Estimated by a model fitted to DFT

formula; symmetry; case; functional; E_b for neutral pair from neutral constituents (positive if bound) [eV]
hexagonal La2O3; P-3m1; Ga on La's site next to Y on La's site; ML-predicted HSE06; 0.15